Estimates from a network trained on simulations for real and hypothetical materials (not calculations):

According to ML-r2SCAN, PtRh2Co in #147 has an elastic tensor component C11 of 427 GPa. According to ML-r2SCAN, Tc4Nb3Ta in #123 has an elastic tensor component C11 of 475 GPa. At the ML-r2SCAN level, ZnRaF4 in Pnma shows an elastic tensor component C11 of 95 GPa. According to ML-r2SCAN, Sc2VRu3 in Cmmm has an elastic tensor component C11 of 336 GPa.